Estimated by a model fitted to DFT

ML-predicted HSE06 gives Ca at a Ge site beside an As atom occupying a Ge site in rutile GeO2 a binding energy of the +2 complex of 0.22 eV.

ML-predicted HSE06 gives a nearest-neighbor pair of Ti replacing a Zn atom and a Cu atom occupying a Zn site in wurtzite ZnO a binding energy (positive if they attract) (Cu_Zn(0) + Ti_Zn(+1) → Cu_Zn–Ti_Zn(+1)) of 0.6 eV.

estimated HSE06 predicts that the Be_C-Ru_Si pair in 3C-SiC (F-43m) has a neutral binding energy of 3.71 eV.

ML-HSE gives a defect pair of the Ga self-interstitial and the vanadium interstitial in β-Ga2O3 a complex binding energy (positive = bound) for (Ga_i–vanadium_i)^5+ formed from Ga_i^3+ + vanadium_i^2+ of -1.35 eV.

ML-estimated HSE06 gives a single P atom replacing Hf and one Cr atom in an interstitial position side by side in monoclinic HfO2 a binding energy for P_Hf(+1) + Cr_i(+2) → P_Hf–Cr_i(+3) of 0.77 eV.

ML-predicted HSE06 predicts that the nearest-neighbour configuration of an extra N atom between lattice sites and an extra F atom between lattice sites in wurtzite GaN has a binding energy (positive if they attract) (F_i(-1) + N_i(-1) → F_i–N_i(-2)) of 0.16 eV.

estimated HSE06 gives the nearest-neighbour configuration of O on the As sublattice and Sr occupying one Ga site in ZB GaAs a binding energy of the neutral pair of 2.67 eV.

ML-HSE06 gives In on Al's site next to Mn on Al's site in wurtzite AlN (P63mc) a binding energy (positive if they attract) (In_Al(0) + Mn_Al(+1) → In_Al–Mn_Al(+1)) of 0.07 eV.

estimated HSE06 predicts that Pd on Si's site next to Sn on Si's site in c-Si has an association energy for Pd_Si(0) + Sn_Si(0) → Pd_Si–Sn_Si(0) of 0.24 eV.

surrogate HSE06 predicts that Zr on Al's site next to interstitial Mn in α-Al2O3 has a fixed-charge binding energy (q = +2) of 0.01 eV.

surrogate HSE06 gives Hf on Si's site next to S on O's site in α-quartz SiO2 a binding energy (positive if they attract) (Fermi level at mid-gap) of 0.08 eV.

ML-estimated HSE06 gives the nearest-neighbour configuration of N on the Si sublattice and one Sn atom in place of a host Si atom in β-Si3N4 (P63/m) a binding energy (attraction positive) for N_Si(-3) + Sn_Si(-2) → N_Si–Sn_Si(-5) of -0.56 eV.

surrogate HSE06 gives the In_Be substitutional defect in the first coordination shell of the Ca_Be substitutional defect in bromellite (BeO) an energy released by the reaction Ca_Be(0) + In_Be(-1) → Ca_Be–In_Be(-1) of 0.51 eV.

surrogate HSE06 gives the Bi-on-Ge substitution paired with a single Cl interstitial at nearest-neighbour distance in germanium a pair binding energy (Bi_Ge(+1) + Cl_i(0) → Bi_Ge–Cl_i(+1)) of 0.06 eV.

estimated HSE06 predicts that Cd on Zr's site next to La on Hf's site in Hf0.5Zr0.5O2 in hafnia's polar orthorhombic form, with Hf and Zr in alternate (001) planes has a binding energy with pair and constituents neutral of 0.83 eV.

ML-estimated hybrid DFT (HSE06) predicts that a defect pair of a zinc-on-lanthanum substitution and vanadium in an interstitial position in hexagonal La2O3 (P-3m1) has a binding energy Eb (Fermi level in the middle of the gap, positive if bound) of 1.66 eV.